Estimates, from a fitted model

For each compound: ML-estimated elastic constant C44 [GPa]; ML-estimated shear modulus μ [GPa]
F2 1.7 3.5
Cs3Sb2Br1.27I7.73 7.7 6.7
Zn2Si 53 51
BaCe2S4 30 31
RbV(HO2)2 11 12
NbMg2 38 41
Zr0.73Y0.27O1.909 79 90
Ge0.7Ni0.3I2 7.0 7.5
KFeNi3Cl10 7.0 11
Ag4IrO4 19 17
LiVS3 (R-3c) 21 21
Cs2Hg3PtBr9 7.4 6.8
EuTi0.82V0.18O3 (#221) 100 90
Rb2MoI6 (#225) 7.7 5.9
pyrochlore Dy2Zr2O7 90 90
Li2CoO2 (#139) 42 43
Si3P4 53 44
SrCu9Ga4 47 45
RbBa0.03Sr0.97F3 16 21
Na15Si4 9 8
ScAsO4 78 75
Cs3Yb2Bi2Cl15 7.9 7.5
CaF3K 21 28
PS3 5.2 7.7